Q: What does ML-r²SCAN give for a neutral S vacancy in NaY2S3 (P63/mmc) (S-rich)?
A: The defect formation energy is 4.89 eV.

Q: What does ML-r²SCAN+rVV10 give for a neutral Te vacancy defect in MgGe₇Te₈ (R3m, #160) (μ_Te at the Te-rich limit)?
A: The defect formation energy is 2.00 eV.

Task: estimate the ML-r²SCAN+rVV10 result for a neutral Te vacancy defect in LaSc₂₁TeP₂S₃ (R3̄m, #166) (μ_Te at the Te-rich limit).
Answer: defect formation energy 3.94 eV

Q: What does ML-r²SCAN give for a neutral Ga vacancy defect in Mn₂Zn₃Ga (C2/m, #12) (μ_Ga at the Ga-rich limit)?
A: The defect formation energy is 1.19 eV.

Task: estimate the ML-r²SCAN+rVV10 result for a neutral S vacancy defect in KAuPuS₃ (Cmcm, #63) (μ_S at the S-rich limit).
Answer: defect formation energy 1.72 eV

Q: What does ML-HSE give for a neutral O vacancy defect in CuSnO₃ (R3c, #161) (μ_O at the O-rich limit)?
A: The defect formation energy is 3.27 eV.

Q: What does ML-r²SCAN+rVV10 give for a neutral N vacancy defect in MnTiN₂ (Pna2₁, #33) (μ_N at the N-rich limit)?
A: The defect formation energy is 3.54 eV.

Task: estimate the ML-r²SCAN result for a neutral Cl vacancy defect in Hf₈OCl₂ (C2/m, #12) (μ_Cl at the Cl-rich limit).
Answer: defect formation energy 3.19 eV

Task: estimate the ML-r²SCAN result for a neutral N vacancy defect in CGaN₂ (P1̄, #2) (μ_N at the N-rich limit).
Answer: defect formation energy 2.14 eV

Task: estimate the ML-r²SCAN result for a neutral Be vacancy defect in SrLu₂BeO₆ (Pnma, #62) (μ_Be at the Be-rich limit).
Answer: defect formation energy 8.01 eV

Task: estimate the ML-r²SCAN result for a neutral Pd vacancy in Sc4NiPd2Ag (R-3m) (Pd-rich).
Answer: defect formation energy 2.12 eV

Task: estimate the ML-r²SCAN result for a neutral O vacancy in Pr3ErO6 (R-3) (O-rich).
Answer: defect formation energy 6.82 eV

Task: estimate the ML-r²SCAN result for a neutral O vacancy defect in C₅H₄ClN₃O₂ (Pnma, #62) (μ_O at the O-rich limit).
Answer: defect formation energy 1.49 eV

Q: What does ML-r²SCAN give for a neutral N vacancy defect in Ti₆C₃N₂ (C2/m, #12) (μ_N at the N-rich limit)?
A: The defect formation energy is 3.78 eV.

Q: What does ML-r²SCAN give for a neutral As vacancy defect in LiTiO(AsO₄) (P2₁/c, #14) (μ_As at the As-rich limit)?
A: The defect formation energy is 8.95 eV.

Task: estimate the ML-r²SCAN result for a neutral Fe vacancy defect in Zr₁₁Fe₄Zn₉ (Cmmm, #65) (μ_Fe at the Fe-rich limit).
Answer: defect formation energy 1.03 eV